Machine-learning estimates, not calculations

1. Ge (space group Fd-3m), interstitial Se diffusion, diamond-cubic, charge +2: ML-predicted r2SCAN energy barrier for diffusion (excluding formation) 1.24 eV